A fitted model's guesses for possibly hypothetical materials:

Task: estimate the ML-r2SCAN result for C24H12 [P21/c].
Answer: shear modulus μ 11.6 GPa

Q: What does ML-r2SCAN+rVV10 give for GaRh3Te8 [P-31c]?
A: The predicted band gap Eg is 0.00 eV.

Q: What does ML-r2SCAN give for In and Zr on each other's sites in Zr3In [I-4] (charge: 0)?
A: The formation energy of a pair of neighbouring anti-site defects is 1.03 eV.

Task: estimate the ML-r2SCAN result for LiGaNbN3 [P21].
Answer: shear modulus μ 55 GPa

Q: What does ML-r2SCAN give for the BePd–AlP(001) interface?
A: The interface energy is 0.93 J/m².

Q: What does ML-r2SCAN give for an amorphous SiO2/HfO2 gate stack with 3.6×10¹⁴ cations/cm² in its 50% B–50% Yb oxide dipole layer (remark: a learned potential made the glass; this method failed a lab check; the HfO2 is largely crystalline)?
A: The gate threshold voltage shift is -0.196 V.

Q: What does ML-r2SCAN+rVV10 give for AgMg(110)/δ-MoN-structured MoN(0001) (remark: this method failed a lab check)?
A: The interfacial cleavage energy is 2.41 J/m².

Q: What does ML-HSE06+D3 give for AlTe2O4F3 [C2/c]?
A: The predicted band gap Eg is 5.11 eV.